Machine-learning estimates, not calculations

When arsenic in place of one hafnium atom next to a missing oxygen atom in monoclinic HfO2 is calculated with ML-estimated HSE06 (remark: shallow levels aren't counted), the ε(-2/-3) measured down from the conduction band edge is 0.9 eV.

We ran ML-predicted HSE06 on a Cr atom at an interstitial site beside an As atom occupying a Si site in 4H-SiC [P63mc] and found that its association energy for As_Si(+1) + Cr_i(0) → As_Si–Cr_i(+1) is 0.23 eV.